| compound | symmetry | system | theory | remark | result |
|---|---|---|---|---|---|
| Nb2KCS2(0001) slab | P-3m1 | - | ML-r²SCAN | - | surface energy γ 0.57 J m⁻² |
| Zn6Li5Pd(01-13) slab | P-3m1 | - | ML-r²SCAN | - | surface energy γ 0.92 J m⁻² |
| amorphous AlSiOxNy (Al:Si = 65:35, O:N = 61:39) | - | - | an ML model of a learned potential | - | density 2.89 g/cm^3 |
| KY3Se3Br7 | P1 | (10-3) surface, from the bulk band edges | ML-r2SCAN+rVV10 | - | ionization energy 6.09 eV |
| K0.5Ag0.5Ta0.5Nb0.5O3–barium zirconate heterointerface on a (001) LaGaO3 substrate | - | - | an ML model of a dielectric-dependent hybrid with spin–orbit coupling | this method failed a lab check | VBM of the first layer relative to the second layer 0.58 eV |
| Al | P63/mmc | dilute Cu solute | ML-r²SCAN | - | solution enthalpy referenced to the pure solute element -0.01 eV |
| Al2CaAs2 | P6_3/mmc | - | ML-r²SCAN | without LO-TO splitting | highest phonon wavenumber at q = 0 (without LO–TO splitting) 389 cm^-1 |
| amorphous Si0.2Sb0.07Te0.73 | - | - | an ML model of a learned potential | - | density 4.87 g/cm^3 |
| InAs | F-43m | substitutional S impurity at the As site (SAs), in the growth that favours it most | ML-r2SCAN+rVV10 with HSE06 band edges | further charges may be stable | ΔH_f (E_F = E_VBM + E_g/2) -0.12 eV |
| Al0.5625Ga0.4375Sb/In0.9375Al0.0625As0.6875Sb0.3125 on InP0.375Sb0.625(001) | - | - | ML-HSE06 with spin–orbit coupling | this method failed a lab check | VBM of the first layer relative to the second layer 0.12 eV |
| Ca2EuY7As10 | P4mm | - | ML-r²SCAN | - | E_f -1.64 eV/atom |
| amorphous Bi oxide | - | - | ML-r2SCAN+rVV10 | a learned potential made the glass | density 8.33 g/cm^3 |